Rough figures, taken from calculations and perturbed at random

Task: estimate the approximate HSE06 result for In in interstitial configuration in charge state +3 in zinc-blende ZnSe.
Answer: energy barrier for diffusion (excluding formation) (in all three dimensions) 2.32 eV

Task: estimate the approximate HSE06 result for the 0 state of interstitial Pd in GaAs (F-43m) (zinc-blende).
Answer: kinetic barrier to long-range diffusion (in all three dimensions) 0.12 eV

Task: estimate the approximate HSE06 result for C substituting for N in the first coordination shell of an extra H atom between lattice sites in 2H-AlN (remark: C_N–H_i(+4) may not be converged; C_N(+5) may not be converged).
Answer: binding energy for E_F pinned at the valence band's top -0.52 eV

Task: estimate the approximate HSE06 result for the 0 state of the Sn interstitial in GaP (F-43m) (zinc-blende).
Answer: rate-limiting migration barrier (in all three dimensions) 1.4 eV

Task: estimate the approximate HSE06 result for the O vacancy in monoclinic HfO2.
Answer: +2/+1 thermodynamic level (from VBM) 3.04 eV

Q: What does approximate HSE06 give for a complex of Ca in place of one Y atom and Ge in place of one Y atom in bixbyite Y2O3 (remark: the host may rearrange around Ca_Y(+1))?
A: The binding energy of the complex formed via Ca_Y(+1) + Ge_Y(+1) → Ca_Y–Ge_Y(+2) is 0.98 eV.

Q: What does approximate HSE06 give for the nearest-neighbour pair of the Sn_Ge substitutional defect and an interstitial O atom in diamond-cubic Ge (Fd-3m)?
A: The complex binding energy with E_F at the valence band's top is -0.34 eV.

Task: estimate the approximate HSE06 result for the Be_Ga-Ti_Ga pair in monoclinic Ga2O3.
Answer: E_C − ε(+1/0) 3.78 eV